To the reader: each result here is what a machine-learned model estimates the named functional would give, not a calculation or measurement. Some random noise has been added.

[surrogate HSE06] The binding energy (separated minus paired, all defects neutral) for the 1NN complex of an empty Se lattice site with the Sb_Zn substitutional defect in zinc-blende ZnSe is 2.8 eV.
The short answer is that the surrogate r2SCAN interfacial segregation energy (energy at the preferred interface site, taking the semiconductor interior as zero) for the Ni3Si/SiGe(001) heterointerface hosting an interstitial Ag atom (remark: an idealized interface) is -2.3 eV.
System: an overlayer of In(101) on Al-ended Ta2AlC(0001) (211 MAX structure) with an amount of Mn equivalent to 1.30 ML at the buried interface (remark: not checked against measurements); functional: surrogate r2SCAN; interfacial work of separation: 2.39 J/m².
In surrogate r2SCAN, the solute segregation energy (energy with the dopant at its preferred interface site less that with it in the semiconductor) associated with the S interstitial at the Al/Si(110) interface (remark: an idealized interface) is -3.8 eV.
The interfacial work of separation (both surfaces relaxed, impurity retained by the one that binds it more strongly) for a film of Tl(0001) on B-ended aluminium diboride-type TaB2(0001) with F at 2.7 atoms per nm² at the interface (remark: this method has passed no lab check, and failed one on pairs that react), according to surrogate r2SCAN+rVV10, is about 1.3 J/m².
Modelling the Zn (hcp)/Si(110) heterointerface hosting a substitutional Bi atom (remark: an idealized interface) with surrogate r2SCAN, one finds that the interfacial segregation energy is -2.07 eV.
We consider the Ag(001)/rutile-type MgF2(110) stack with 10.1 atoms of O per square nanometre between the layers (remark: not checked against measurements), for which the surrogate r2SCAN relaxed adhesion energy (work per area to split the interface, minimized over which surface keeps the impurity) is about 0.7 J/m2.
Entry for the Ca(111)-on-TaN-ended ε-Fe2N-type Ta2N(-12-11) interface carrying N at a dose of 5.9e14 cm^-2 (remark: not checked against measurements): surrogate r2SCAN relaxed separation energy per unit area = about 2.0 J/m².
Within surrogate r2SCAN, the relaxed separation work (lower of the values for leaving the impurity on the film or on the substrate) for a layer of W(110) on a substrate of rock salt-type NbC(110) with Al at a coverage of 0.75 ML sandwiched between them (remark: not checked against measurements) comes to 3.6 J/m².
Applied to WO2(111) (tugarinovite structure) coated with Pb(001), with B impurities at 1.8e14 cm⁻² at the boundary (remark: this method has passed no lab check, and failed one on pairs that react), surrogate r2SCAN+rVV10 gives the relaxed work of adhesion as about 0.75 J/m².
For a defect pair in tetragonal SrTiO3 with Co at an interstitial site next to Si substituting for O, surrogate HSE06 gives the binding energy (neutral pair relative to its separate neutral parts, positive if bound) as about 2.8 eV.
Property: interfacial work of separation (both surfaces relaxed, impurity retained by the one that binds it more strongly); system: Nb(110)/C49-type HfSi2(111) with 6.1 atoms/nm² of Zr between film and substrate (remark: this method has passed no lab check, and failed one on pairs that react); surrogate r2SCAN+rVV10 value: about 3.5 J/m2.
For the best-site segregation energy of the TaPt2/Si(001) interface with P substituting for Si (remark: an idealized interface), surrogate r2SCAN yields -1.2 eV.
Property: interface segregation energy (referenced to the dopant inside the semiconductor, negative if the best interface site attracts it); system: a single Pt interstitial located at the Ge(001)/Nb5Si3 boundary (remark: an idealized interface); surrogate r2SCAN value: about -2.68 eV.
The surrogate HSE06 binding energy of the added interstitial for an extra Pt atom between lattice sites attached to a complex of one vacancy and four As on adjoining lattice sites in Ge (remark: all defects neutral) is about 2.4 eV.
Surrogate HSE06 defect-defect binding energy for the first-neighbour pair formed by the Be-on-Si substitution and Fe on the Ge sublattice in SiGe (F-43m) (remark: all defects neutral): 0.2 eV.
Our surrogate r2SCAN estimate of the segregation energy per dopant atom for an extra Nb atom between lattice sites at the interface of Ir2Si on Si(111) (remark: an idealized interface) is about -2.85 eV.
Evaluating the neutral-state binding energy for a pair of adjacent defects in Ge (Fd-3m) comprising an extra N atom between lattice sites and vanadium at a site normally held by Ge with surrogate HSE06 gives 2.98 eV.
